These calculated values have been blurred a little, so none is exact

compound, symmetry, system, theory, remark, result
4H-SiC, -, missing Si atom beside S on the C site, approximate HSE06, S_C–v_Si can rearrange into a lower defect; v_Si can rearrange into a lower defect, pair binding energy (S_C(+1) + v_Si(-2) → S_C–v_Si(-1)) 5.16 eV
β-Ga2O3, -, Si on Ga's site next to Zn on Ga's site, approximate HSE06, -, energy released by the reaction Si_Ga(+1) + Zn_Ga(0) → Si_Ga–Zn_Ga(+1) 0.42 eV
zircon-type HfSiO4, -, 1NN complex of a single O vacancy with one P atom in place of a host Si atom, approximate HSE06, -, pair binding energy at total charge -1 0.67 eV
Si-I, -, "gold substituting for silicon next to an extra, interstitial carbon atom", approximate HSE06, Au_Si–C_i(-1) can rearrange into a lower defect; Au_Si–C_i can rearrange into a lower defect, binding energy for E_F pinned at mid-gap 1.33 eV
monoclinic HfO2, -, Sc substituting for Hf beside La replacing a Hf atom, approximate HSE06, -, binding energy of the -2 complex -0.16 eV
bixbyite In2O3, Ia-3, one Mg atom in place of a host In atom as a nearest neighbour of Mo substituting for In, approximate HSE06, the host may rearrange around Mg_In(+1), binding energy for E_F pinned at the host's own trapped hole's level 0.38 eV
diamond-cubic Ge, Fd-3m, O at an interstitial site next to S occupying one Ge site, approximate HSE06, -, binding energy of the complex formed via S_Ge(+2) + O_i(0) → S_Ge–O_i(+2) 0.23 eV
monoclinic ZrO2, -, Hf_Zr-La_Zr pair, approximate HSE06, -, fixed-charge binding energy for Hf_Zr(0) + La_Zr(0) → Hf_Zr–La_Zr(0) 0.2 eV
cubic InP, F-43m, one P atom in place of a host In atom next to a single N atom replacing P, approximate HSE06, -, binding energy (positive if they attract) (between neutral defects) 0.81 eV
bulk hexagonal BN, -, nearest-neighbor pair of a magnesium atom occupying a boron site and a magnesium atom occupying a boron site, approximate HSE06, the host may rearrange around Mg_B–Mg_B(+1); Mg_B–Mg_B can rearrange into a lower defect, pair binding energy (Mg_B(0) + Mg_B(+1) → Mg_B–Mg_B(+1)) 3.35 eV
alpha-quartz GeO2, -, F occupying one O site and the H_i defect on neighbouring sites, approximate HSE06, the host may rearrange around H_i(-1), binding energy for E_F pinned at the conduction band's bottom 0.03 eV
bulk 2H-WS2, -, N-on-S substitution paired with a single N atom replacing S at nearest-neighbour distance, approximate HSE06, N_S–N_S(-1) has its parts in two layers, binding energy for N_S(-1) + N_S(0) → N_S–N_S(-1) 0.63 eV